Estimates, from a fitted model

Columns: ML-estimated electronic dielectric constant; ML-estimated maximum zone-centre phonon frequency [cm⁻¹]; ML-estimated band gap [electronvolts]; ML-estimated melting temperature [K]
sodium silver indium selenide (Na0.9Ag0.1InSe2): 6.5, 220, 2.33, 1000
aluminum indium nitride (Al0.2In0.8N): 6.0, 700, 1.63, 1800
CrC2: 13, 1100, 1.16, 1900
AgTaGeO5: 4.0, 970, 3.62, 1500
holmium tantalum sulfide (HoTaS4) (P2/c, no. 13): 8, 410, 1.61, 1700
Ca0.86Mn0.14O: 3.6, 470, 4.37, 2200
Ge2.97Ti0.03Fe3O10.5: 4.0, 880, 2.68, 1500
sodium gallium selenide (NaGaSe2): 5.4, 260, 2.93, 1000
zinc germanide (Zn2Ge): 18, 190, 0.71, 790
iridium iron phosphide (IrFe4P12): 19, 520, 0.41, 1600
Al0.576In0.13Ga0.23B0.064N: 4.6, 880, 4.07, 2000
TbB2ClO4: 3.2, 1500, 6.20, 1500
erbium molybdenum chromium oxide (ErMo4.9Cr0.1O8): 7.0, 720, 0.76, 1900
Ho2BeCrP2O12: 3.3, 1300, 3.15, 1500
Rb2NaPO4: 2.4, 1100, 6.03, 1200
Na2Gd3P2Br3O9: 3.2, 1000, 5.67, 1500